Estimates for ideal, clean interfaces

At the surrogate r2SCAN+rVV10 level, CaMg$_2$As$_2$(0001) covered by YTaO$_4$(001) shows a work of separation of 1.3 J/m^2.